Machine-learning estimates, not calculations

ML-r2SCAN+rVV10 run on BaO(100) deposited on KZnF₃(110) finished: W_sep = 0.4 J m-2